According to ML-r2SCAN shifted to the HSE06 gap, Tl3Cr3SiSn3Mo2O14 (#2) has an ideal PCE at 0.5 μm absorber thickness (direct transitions only) of 11.7 %. At the ML-r2SCAN+U shifted to the HSE06 gap level, K2GeMnF6 (#9) shows an ideal PCE at 0.5 μm absorber thickness (direct transitions only) of 0.0 %. According to ML-r2SCAN shifted to the HSE06 gap, Ba4NiTe3PtO16 (#102) has an ideal PCE at 0.5 μm absorber thickness (direct transitions only) of 0.7 %. At the ML-r2SCAN+U shifted to the HSE06 gap level, tin molybdenum oxide (SnMo2O8) (#12) shows an ideal PCE at 0.5 μm absorber thickness (direct transitions only) of 0.0 %. At the ML-r2SCAN shifted to the HSE06 gap level, YTiBO5 (#152) shows an ideal PCE at 0.5 μm absorber thickness (direct transitions only) of 0.1 %. At the ML-r2SCAN shifted to the HSE06 gap level, ordered Cd0.5Hg0.5S (#122) shows an ideal PCE at 0.5 μm absorber thickness (direct transitions only) of 30.8 %. At the ML-r2SCAN+rVV10 shifted to the HSE06 gap level, Ti(SeO4)2 (#147) shows an ideal PCE at 0.5 μm absorber thickness (direct transitions only) of 0.0 %. At the ML-r2SCAN shifted to the HSE06 gap level, Ca6N3I2F (#164) shows an ideal PCE at 0.5 μm absorber thickness (direct transitions only) of 1.9 %.